Ag2TiOS2 in Amm2 | ML-r2SCAN meta-GGA | maximum polar-mode LO frequency ωLO: 741 cm⁻¹
Al3V3SiGe2O18 in R3, #146 | ML-r2SCAN+U and HSE06 | maximum polar-mode LO frequency ωLO: 1098 cm⁻¹
SrIn2Cl8 in C2/m, #12 | ML-r2SCAN meta-GGA | maximum polar-mode LO frequency ωLO: 353 cm⁻¹
Pd3Cr2O4I4 in Cmce, #64 | ML-r2SCAN+U+rVV10 and HSE06 | maximum polar-mode LO frequency ωLO: 724 cm⁻¹
LaY3AsN3 in P4_2/mbc, #135 | ML-r2SCAN meta-GGA | maximum polar-mode LO frequency ωLO: 590 cm⁻¹
Ba3Ga2Ag2SeS6 in C2/m | ML-r2SCAN meta-GGA | maximum polar-mode LO frequency ωLO: 386 cm⁻¹
Sc2(HfN2)3 in C2/m | ML-r2SCAN meta-GGA | maximum polar-mode LO frequency ωLO: 699 cm⁻¹
Ba3GeS4 in Cmmm, #65 | ML-r2SCAN+rVV10 and r2SCAN | maximum polar-mode LO frequency ωLO: 282 cm⁻¹
InSbS in Cm | ML-r2SCAN+rVV10 and r2SCAN | maximum polar-mode LO frequency ωLO: 303 cm⁻¹
LiK4NiO8 in Cmmm, #65 | ML-r2SCAN+U and HSE06 | maximum polar-mode LO frequency ωLO: 909 cm⁻¹
SmDy3S6 in P2_1/m, #11 | ML-r2SCAN meta-GGA | maximum polar-mode LO frequency ωLO: 346 cm⁻¹
Y2NiCdO6 in P2_1/c, #14 | ML-r2SCAN+U and HSE06 | maximum polar-mode LO frequency ωLO: 672 cm⁻¹
Ba2FN in R-3m, #166 | ML-r2SCAN and r2SCAN+rVV10 | maximum polar-mode LO frequency ωLO: 424 cm⁻¹
Dy3MnAlS7 in P63 | ML-r2SCAN and HSE06 | maximum polar-mode LO frequency ωLO: 489 cm⁻¹
Ag3SI in R3, #146 | ML-r2SCAN meta-GGA | maximum polar-mode LO frequency ωLO: 275 cm⁻¹
CaBeGe2N4 in I-4, #82 | ML-r2SCAN meta-GGA | maximum polar-mode LO frequency ωLO: 866 cm⁻¹